To the reader: each result here is what a machine-learned model estimates the named functional would give, not a calculation or measurement. Some random noise has been added.

The complex binding energy for neutral defects (isolated defects minus complex) obtained with ML-HSE06 for the nitrogen interstitial next to the niobium interstitial in diamond-cubic germanium is 2.70 eV.
For reference, the ML-r²SCAN+rVV10 relaxed work of adhesion for an overlayer of sodium(110) on N-ended tungsten carbide-structured tantalum nitride (0001) with sulfur at a dose of 9.0e14 cm^-2 at the buried interface (remark: this method has passed no lab check, and failed one on pairs that react) is 0.17 J/m^2.
Density functional theory with ML-HSE06 puts the binding energy Eb for neutral defects (energy cost of separating the pair) for the N-Ba pair (N_i–Ba_Si) in zinc blende SiGe (F-43m, #216, atomically ordered alloy) at 1.37 eV.
For a Mg substitutional neighboring a Br substitutional in diamond-cubic Ge (Fd-3m, no. 227), we find the ML-HSE06 pair binding energy (positive if bound) for neutral defects to be about 2.5 eV.
Modelling an interstitial manganese atom at the interface of tungsten digermanide on silicon(110) (remark: an idealized interface) with ML-r2SCAN, one finds that the interface segregation energy (referenced to the dopant inside the semiconductor, negative if the best interface site attracts it) is -1.6 eV.
Next is a vacancy of N next to Cd on N's site in Si2N2O (Cmc21), where ML-HSE06 puts the binding energy (neutral pair from neutral constituents, energy cost of separating the pair) at 2.2 eV.
Here the relaxed work of separation for the silver(001)/Ta-ended ε-TaN-structured tantalum nitride (0001) junction incorporating a sheet density of 1.0e15 boron atoms per cm² (remark: this method has passed no lab check, and failed one on pairs that react) is given by ML-r²SCAN+rVV10 as 2.2 J/m^2.
The interstitial binding energy (relative to the existing neutral cluster and a distant neutral interstitial, positive if bound) for the defect in α-germanium made by adding the zinc interstitial to a monovacancy with four Sn substituted in its first shell, according to ML-HSE06, is 2.4 eV.
We consider the hydrogen–lanthanum complex (H_i–La_Ge) in Ge, for which the ML-HSE06 pairing energy (energy released on pairing) for neutral pair from neutral constituents is 2.3 eV.
[ML-r2SCAN] The work of adhesion (energy per area to part the interface into relaxed surfaces, leaving the impurity where the energy is lower) for a layer of tin(100) on a substrate of Sc-ended scandium diboride (0001) with 1.08 ML of magnesium sandwiched between them (remark: not checked against measurements) is about 1.2 J/m^2.
The ML-r2SCAN prediction for the bulk-to-interface segregation energy of lanthanum monogermanide (relaxed from COD 7222537) on silicon(100) with substitutional carbon on the Si site at the interface (remark: an idealized interface) is -0.14 eV.
ML-HSE06 puts the complex binding energy (positive = bound) for neutral pair from neutral constituents for Ca on Ge's site next to Hf on Ge's site in diamond-cubic Ge (Fd-3m) at about 1.91 eV.
The ML-HSE06 data give the E_bind (> 0 is attractive) for neutral pair from neutral constituents for the Hf–Mo complex (Hf_Si–Mo_Si) in Si as 2.3 eV.
For the binding energy (positive if they attract) (between neutral defects) for the complex formed by substitutional barium and an interstitial cobalt atom (Ba_Ge–Co_i) in Ge, the ML-HSE06 value is 2.12 eV.
If ML-r²SCAN+rVV10 is used for a film of copper(111) on zirconium nitride (110) with 3.4 atoms of chlorine per square nanometre at the interface (remark: this method has passed no lab check, and failed one on pairs that react), the resulting work of separation after relaxation is about 0.3 J/m^2.
The ML-r2SCAN prediction for the work of separation (relaxed, with the impurity staying on whichever surface gives the lower energy) of sodium(110) bonded to barium oxide (001) with 6.6e14 hydrogen atoms per square centimetre in between (remark: not checked against measurements) is 0.76 J/m^2.
